* a-Sr-Si-O (cation ratio Sr:Si = 58:42): ML-HSE (remark: a learned potential made the glass) predicted gap with tail states 5.10 eV
* a-Al-Sc-La-Si-O (cation ratio Al:Sc:La:Si = 40:35:17:8): ML-HSE (remark: a learned potential made the glass) predicted gap with tail states 5.37 eV